Q: What does ML-r2SCAN with HSE06's shift give for amorphous Hf52La18Mo16Al14 oxide (remark: a learned potential made the glass; this method failed a lab check)?
A: The predicted Tauc gap is 4.08 eV.

Task: estimate the ML-r2SCAN+rVV10 with HSE06 band edges result for C2/m NbSb2(20-1) on P42/mnm MgF2(100) (remark: this method failed a lab check).
Answer: electron barrier 3.08 eV

Q: What does ML-r2SCAN with HSE06's shift give for amorphous Si76Al19Y5 oxide (remark: a learned potential made the glass; this method failed a lab check)?
A: The predicted Tauc gap is 6.77 eV.

Task: estimate the ML-r2SCAN with hybrid band edges result for a HfₓSi₁₋ₓO₂ (x = 0.7)/MoSe₂ monolayer gate stack (remark: a learned potential made the glass; this method failed a lab check).
Answer: electron barrier 1.96 eV

Task: estimate the ML-r2SCAN with HSE06 band edges result for a Nb dopant on a Mo site in Mo₂O₁₁P₂ (space group Pnma) (remark: further charges may be stable).
Answer: transition level above valence band (+1/0) 1.44 eV

Task: estimate the ML model of an optimally tuned hybrid with spin-orbit coupling result for SnGd₂MgO₆ (space group R3).
Answer: predicted band gap 6.27 eV

Q: What does ML-HSE give for S vacancy in Be7WS7Cl2O2 (space group P63mc) (remark: further charges may be stable)?
A: The transition level above valence band (+1/0) is 1.64 eV.

Q: What does ML-r²SCAN give for a-SiO₂/a-HfO₂ (oxide layer: 50% Dy + 50% Ho) (remark: a learned potential made the glass; this method failed a lab check; the HfO2 is largely crystalline)?
A: The threshold shift is -0.361 V.

Task: estimate the ML-r²SCAN result for Cu3Ni4Pd4Ru4Pt3 (space group I4/mmm).
Answer: predicted band gap 0.00 eV

Task: estimate the ML-r2SCAN+U+rVV10 result for VMnTlCl₆ (space group P-1) (at a temperature of 300 K).
Answer: isotopically pure lattice thermal conductivity 0.70 W/(m K)

Task: estimate the ML-r²SCAN result for the InYBaO₄ (100) surface (space group Pca2₁).
Answer: ionization potential 4.18 eV

Task: estimate the ML-r²SCAN result for a neutral Cu vacancy in Cu₃CeTe₃ (space group R-3) (Cu-rich limit).
Answer: defect formation energy -0.27 eV